Machine-learning estimates for materials that may not exist:

We ran ML-r2SCAN with HSE06 band edges on the point defect $\mathrm{B_{i}}$ in MgB$_2$S$_4$ [P2$_1$/c] (growth conditions giving the lowest defect formation energy) (remark: further charges may be stable) and found that its formation energy with Fermi level in mid gap is 3.03 eV.
We ran ML-r2SCAN+rVV10 with HSE06 band edges on Ti vacancy in Ti3Ru4Sb2 [R3m] (in the growth that favours it most) (remark: further charges may be stable) and found that its formation energy with Fermi level in mid gap is 0.20 eV.
When O vacancy in Tm2HfO5 [Cmcm] (in the growth that favours it most) is calculated with ML-r2SCAN with HSE06 band edges (remark: further charges may be stable), the formation energy with Fermi level in mid gap is -0.25 eV.
When the point defect $\mathrm{Zr_{La}}$ in CuLa$_3$GeS$_7$ [P6$_3$] (growth conditions giving the lowest defect formation energy) is calculated with ML-r2SCAN with HSE06 band edges (remark: further charges may be stable), the formation energy with Fermi level in mid gap is 0.99 eV.
When the point defect $\mathrm{H_{i}}$ in BiEuO$_3$ [R3c] is calculated with an ML model of the study of a defect (r2SCAN, against HSE06's band edges) (remark: further charges may be stable), the defect's formation energy in mid-gap, under the growth that favours it is 0.48 eV.
When the point defect $\mathrm{O_{N}}$ in MoN$_2$ (molybdenum dinitride) [P-6m2] is calculated with an ML model of the study of a defect (r2SCAN, against HSE06's band edges) (remark: further charges may be stable), the defect's formation energy in mid-gap, under the growth that favours it is 2.31 eV.
When the point defect $\mathrm{Sb_{Ge}}$ in GeSiS$_4$ [I-4] is calculated with an ML model of the study of a defect (r2SCAN, against HSE06's band edges, with one trapped carrier's self-interaction removed) (remark: further charges may be stable), the defect's formation energy in mid-gap, under the growth that favours it is 1.14 eV.
When the point defect $\mathrm{Cl_{S}}$ in argyrodite Ag$_8$GeS$_6$ (growth conditions giving the lowest defect formation energy) is calculated with ML-r2SCAN with HSE06 band edges (remark: further charges may be stable), the formation energy with Fermi level in mid gap is 0.33 eV.
We ran ML-r2SCAN with HSE06 band edges on the point defect $\mathrm{V_{C}}$ in C$_4$H$_2$CuN$_2$O$_2$ [C2/c] (growth conditions giving the lowest defect formation energy) (remark: further charges may be stable) and found that its formation energy with Fermi level in mid gap is 1.66 eV.
We ran an ML model of the study of a defect (r2SCAN, against HSE06's band edges) on the point defect $\mathrm{H_{i}}$ in CdHg$_3$Se$_4$ [Pmn2$_1$] (remark: further charges may be stable) and found that its defect's formation energy in mid-gap, under the growth that favours it is 0.65 eV.
When the point defect $\mathrm{V_{Te}}$ in WTe$_7$O$_{24}$ [P-1] (growth conditions giving the lowest defect formation energy) is calculated with ML-r2SCAN with HSE06 band edges (remark: further charges may be stable), the formation energy with Fermi level in mid gap is 7.60 eV.
We ran an ML model of the study of a defect (r2SCAN, against HSE06's band edges) on the point defect $\mathrm{Mg_{Al}}$ in AlGaAsP [R3m] (remark: further charges may be stable) and found that its defect's formation energy in mid-gap, under the growth that favours it is 0.51 eV.
We ran an ML model of the study of a defect (r2SCAN, against HSE06's band edges, with one trapped carrier's self-interaction removed) on interstitial H in Ca3MgTe4O16 [P2] (remark: further charges may be stable) and found that its defect's formation energy in mid-gap, under the growth that favours it is -0.10 eV.
When the point defect $\mathrm{N_{S}}$ in CaIn$_2$S$_4$ (calcium indium sulfide) [Cccm] (growth conditions giving the lowest defect formation energy) is calculated with ML-r2SCAN with HSE06 band edges (remark: further charges may be stable), the formation energy with Fermi level in mid gap is 2.95 eV.
When Al on S's site in In2S3 [I41/amd] (in the growth that favours it most) is calculated with ML-r2SCAN with HSE06 band edges (remark: further charges may be stable), the formation energy with Fermi level in mid gap is 0.89 eV.
We ran ML-r2SCAN with HSE06 band edges on the point defect $\mathrm{Al_{Ga}}$ in GaAs (gallium arsenide) [P6$_3$mc] (growth conditions giving the lowest defect formation energy) (remark: further charges may be stable) and found that its formation energy with Fermi level in mid gap is 0.00 eV.
When S vacancy in Cs2Ca2US6 [C2/m] (in the growth that favours it most) is calculated with ML-r2SCAN with HSE06 band edges (remark: further charges may be stable), the formation energy with Fermi level in mid gap is 0.88 eV.
When the point defect $\mathrm{F_{Se}}$ in PbSe (lead selenide) [Fm-3m] (growth conditions giving the lowest defect formation energy) is calculated with ML-r2SCAN+rVV10 with HSE06 band edges (remark: further charges may be stable), the formation energy with Fermi level in mid gap is 0.66 eV.
When the point defect $\mathrm{V_{Tl}}$ in TlSbS$_2$ (thallium antimony sulfide) [C2/c] (growth conditions giving the lowest defect formation energy) is calculated with ML-r2SCAN with HSE06 band edges (remark: further charges may be stable), the formation energy with Fermi level in mid gap is 0.04 eV.
We ran ML-r2SCAN with HSE06 band edges on interstitial H in BaNiO2 [Cmcm] (in the growth that favours it most) (remark: further charges may be stable) and found that its formation energy with Fermi level in mid gap is 1.22 eV.
When the point defect $\mathrm{Rh_{Nb}}$ in Nb$_2$Cd$_4$O$_9$ [P-3c1] is calculated with an ML model of the study of a defect (r2SCAN, against HSE06's band edges) (remark: further charges may be stable), the defect's formation energy in mid-gap, under the growth that favours it is 1.01 eV.
We ran an ML model of the study of a defect (r2SCAN+rVV10, against HSE06's band edges) on a Ni-on-Al substitution in BiAl₂P [I4̄2d] (remark: further charges may be stable) and found that its defect's formation energy in mid-gap, under the growth that favours it is 2.86 eV.
We ran ML-r2SCAN with HSE06 band edges on the point defect $\mathrm{Pb_{Bi}}$ in Bi$_{12}$GeO$_{20}$ [P-4m2] (growth conditions giving the lowest defect formation energy) (remark: further charges may be stable) and found that its formation energy with Fermi level in mid gap is 0.25 eV.
We ran an ML model of the study of a defect (r2SCAN, against HSE06's band edges, with one trapped carrier's self-interaction removed) on Zr on Al's site in ZnAlPS [R3m] (remark: further charges may be stable) and found that its defect's formation energy in mid-gap, under the growth that favours it is 2.02 eV.